Surrogate-model predictions

Within estimated r2SCAN, migration of the cobalt interstitial in 4H-CSi (neutral) is found to have a migration barrier of 1.5 eV.